Surrogate-model predictions for materials that may not exist (not calculations).

compound  symmetry  case  method  ionisation energy [eV]
(110)-oriented Ag5GeO4 surface  Pnnm  from the bulk band edges  ML-HSE06 hybrid DFT  6.23
Ca2YRuO6  P21/c  (10-1) surface, from the bulk band edges  ML-r2SCAN meta-GGA  5.34
(010)-oriented RbSnCl3 surface  P21/c  from the bulk band edges  ML-HSE06 hybrid DFT  6.16
(11-20)-oriented In6Ga2SeS7 surface  R3m  from the bulk band edges  ML-HSE06 hybrid DFT  5.88
MgB2S4  R-3c  (11-26) surface, from the bulk band edges  ML-r²SCAN+rVV10  6.76
(101)-oriented Mg2SiGe4N7 surface  P21  from the bulk band edges  ML-HSE06 hybrid DFT  5.11
(1-10)-oriented TiV5(PO4)6 surface  P1  from the bulk band edges  ML-HSE06 hybrid DFT  5.94
(011)-oriented C4H10BN3 surface  P21/c  from the bulk band edges  ML-HSE06 hybrid DFT  6.43
AgCdInSe3  Cm  (010) surface, from the bulk band edges  ML-HSE06 hybrid DFT  5.74
(10-110)-oriented TeSe2 surface  R-3m  from the bulk band edges  ML-r²SCAN+rVV10  5.29
(001)-oriented emplectite CuBiS2 surface  -  from the bulk band edges  ML-HSE06 hybrid DFT  5.85
(110)-oriented PbF2 surface  C2/c  from the bulk band edges  ML-r2SCAN meta-GGA  6.48
(20-3)-oriented Pt5Se9S6 surface  Cm  from the bulk band edges  ML-HSE06 hybrid DFT  5.88
(010)-oriented C6H5K2NaO7 surface  P-1  from the bulk band edges  ML-r²SCAN+rVV10  5.30
(100)-oriented SiCuS2 surface  Pnma  from the bulk band edges  ML-HSE06 hybrid DFT  5.96
(01-12)-oriented MnSnCl3 surface  R-3  from the bulk band edges  ML-HSE06 hybrid DFT  6.25